ML-r2SCAN predicts that the Hf–Rh exchange defect in Hf3Zn2SnIr5Rh in P3m1, no. 156 (charge: 0) has an antisite pair formation energy (nearby sites) of 1.0 eV. ML-r2SCAN gives the Bi–Nb exchange defect in BaBiNbO6 in P-31c, no. 163 (charge: 0) an antisite pair formation energy (nearby sites) of -0.1 eV. ML-r2SCAN predicts that the Sr–Ir exchange defect in Sr3Ni2Ir7 in R-3m, no. 166 (charge: 0) has an antisite pair formation energy (nearby sites) of 3.6 eV. ML-r2SCAN gives the Sn–Zn exchange defect in ordered Mg0.4Zn0.6CuSn in Pma2, no. 28 (charge: 0) an antisite pair formation energy (nearby sites) of 0.3 eV. ML-r2SCAN predicts that Pt and Y on each other's sites in Y2PtTe2 in Pnma (charge: 0) has an antisite pair formation energy (nearby sites) of 4.0 eV. ML-r2SCAN predicts that the Al–Ti exchange defect in H-phase Ti2AlN (charge: 0) has an antisite pair formation energy (nearby sites) of 2.8 eV. ML-r2SCAN gives Sc and Al on each other's sites in Sc3AlSi2 in Cmcm (charge: 0) an antisite pair formation energy (nearby sites) of 2.1 eV. ML-r2SCAN+rVV10 gives the Ir–S exchange defect in IrSbS in P2_1/c, no. 14 (charge: 0) an antisite pair formation energy (nearby sites) of 4.6 eV. ML-r2SCAN gives Fe and Cr on each other's sites in CrFe3As4 in Pm (charge: 0) an antisite pair formation energy (nearby sites) of 0.3 eV. ML-r2SCAN predicts that the F–O exchange defect in lanthanum oxide fluoride in P4/nmm, no. 129 (charge: 0) has an antisite pair formation energy (nearby sites) of 0.5 eV. ML-r2SCAN gives the Pt–Zr exchange defect in Zr2Pt7 in Cmcm, no. 63 (charge: 0) an antisite pair formation energy (nearby sites) of 2.4 eV. ML-r2SCAN predicts that the C–Sb exchange defect in CSb7 in P-3m1, no. 164 (charge: 0) has an antisite pair formation energy (nearby sites) of 3.2 eV.